Surrogate-model predictions

[ML-estimated r2SCAN+rVV10] NiMnSb (111) [F-43m]/zirconia (110) [Fm-3m] interface (remark: this method failed a lab check: work of separation): work of separation = 2.1 J/m²
[ML-estimated r2SCAN+rVV10] HfPdSn (100) [F-43m]/KHgF3 (110) [Pm-3m] interface: work of separation = 2.4 J/m²
[ML-estimated r2SCAN+rVV10] P42/nmc HfO2(001) on Fm-3m PbSe(100): work of separation = 0.5 J/m²
[ML-estimated r2SCAN+rVV10] PtSn2 (110) [Fm-3m]/beryllium fluoride (10-11) [P3121] interface (remark: this method failed a lab check: work of separation): work of separation = 0.4 J/m²
[ML-estimated r2SCAN+rVV10] Rh(111) on B-ended HfB2(0001) (aluminium diboride structure) (remark: this method has passed no lab check, and failed one on pairs that react): work of separation = 5.4 J/m²
[ML-estimated r2SCAN+rVV10] V3Sb (100) [Pm-3n]/zinc thioaluminate (100) [Fd-3m] interface (remark: this method failed a lab check: work of separation): work of separation = 2.7 J/m²
[ML-estimated r2SCAN+rVV10] Ti2GaN (0001) [P63/mmc]/gallium (001) [Cmce] interface: work of separation = 3.8 J/m²
[ML-estimated r2SCAN+rVV10] YCu5 (11-21) [P6/mmm]/Zr2Ni (110) [I4/mcm] interface: work of separation = 3.2 J/m²
[ML-estimated r2SCAN+rVV10] I41/amd Sn(101) on R-3m HgIn(11-20): work of separation = 1 J/m²
[ML-estimated r2SCAN+rVV10] nickel germanide (101) [Pnma]/actinium (111) [Fm-3m] interface: work of separation = 2.8 J/m²
[ML-estimated r2SCAN+rVV10] molybdenum monoboride (001) [I41/amd]/strontium hydride chloride (001) [P4/nmm] interface (remark: this method failed a lab check: work of separation): work of separation = 0.4 J/m²
[ML-estimated r2SCAN+rVV10] Zr5Al3C (10-10) [P63/mcm]/cadmium metaarsenate (10-10) [P-31m] interface (remark: this method failed a lab check: work of separation): work of separation = 4.4 J/m²
[ML-estimated r2SCAN+rVV10] Ba2ZrS4 (001) [I4/mmm]/gallium arsenide (100) [F-43m] interface: work of separation = 0.6 J/m²
[ML-estimated r2SCAN+rVV10] Na2HgO2 (001) [I4/mmm]/zirconium disulfide (0001) [P-3m1] interface: work of separation = 0.4 J/m²
[ML-estimated r2SCAN+rVV10] Fm-3m Th(100) on I4/mmm Ba2ZnN2(110) (remark: this method failed a lab check: work of separation): work of separation = 1.8 J/m²
[ML-estimated r2SCAN+rVV10] CoSn (0001) [P6/mmm]/dihafnium sulfide (10-10) [P63/mmc] interface: work of separation = 3 J/m²
[ML-estimated r2SCAN+rVV10] SrSn (010) [Cmcm]/iron carbide (010) [Pnma] interface: work of separation = 1.8 J/m²
[ML-estimated r2SCAN+rVV10] Fm-3m PmPo(100) on I41md NbAs(101): work of separation = 1.6 J/m²
[ML-estimated r2SCAN+rVV10] calcium (111) on a ceria (111) substrate (remark: this method failed a lab check: a work of adhesion's change between two substrates): work of separation = 2.6 J/m²
[ML-estimated r2SCAN+rVV10] Cr3C (010) [Pnma]/gadolinium orthogallate (110) [Pnma] interface (remark: this method failed a lab check: work of separation): work of separation = 3.4 J/m²
[ML-estimated r2SCAN+rVV10] ScAlN2 (010) [Pmc21] [wurtzite (10-10)]/strontium hafnate (001) [Pnma] interface: work of separation = 2.2 J/m²
[ML-estimated r2SCAN+rVV10] aluminum (111) on a barium fluoride (110) substrate (remark: this method failed a lab check: a work of adhesion's change between two substrates): work of separation = 0.4 J/m²
[ML-estimated r2SCAN+rVV10] rhenium (10-10) [P63/mmc]/Ta2Ni (101) [I4/mcm] interface: work of separation = 5.4 J/m²
[ML-estimated r2SCAN+rVV10] magnesium silicon nitride (010) [Pna21]/hafnium oxide (010) [Pbca] interface: work of separation = 4.1 J/m²